Estimates, from a fitted model

# ML-estimated thermal conductivity [W/(m K)]; ML-estimated linear thermal expansion coefficient [10⁻⁶/K]; ML-estimated formation energy [eV per atom]; ML-estimated mean atomic volume [Å³ per atom]
BaSbO(BO3) 1.84 14.0 -2.52 15.43
RbAg5Te3 0.193 27.6 -0.34 26.7
Ba4YIn3O10 1.57 10.6 -2.66 16.93
Nd3Co5O12 5.2 8.8 -2.29 11.39
dichlorine trioxide [P212121] 2.28 40.3 0.00 17.51
Zr2CoP 15.1 8.9 -1.03 16.69
K6LiZn3GaS8 1.11 23.3 -1.31 24.2
CsAlTe2 1.03 28.4 -1.01 40.1
Mg2Ge0.51Si0.49 [Fm-3m] 4.00 13.6 -0.30 21.5
Ag3NbO3.62Se0.38 0.59 14.9 -1.32 15.34
CsSbSeO6 2.48 13.6 -1.41 16.51
TlSbTe2Ir3Se6 1.43 11.2 -0.37 23.7
Zn2SeO 5.8 7.4 -1.27 16.83
BaBiS3PbF 0.71 17.7 -1.45 25.3
ZnAgAs 1.57 18.5 -0.13 18.55
CsRhF4 1.49 17.9 -2.29 16.60
Ti5SiSb2 5.7 11.4 -0.72 17.57
TlAg3Te2 0.237 24.7 -0.18 25.7
K3RbCeDyF10 1.30 21.3 -3.71 18.32
KAlSe2 1.59 25.1 -1.35 28.3
K2MgSi4.95Ti0.05O12 [Ia-3d] 2.52 9.0 -3.05 13.42
Eu2Mg2Sc4O11 4.47 8.1 -3.64 11.63
SrSm2S4 1.66 12.7 -2.39 24.5
Cd0.9Mg0.1Se 3.10 4.2 -0.79 27.7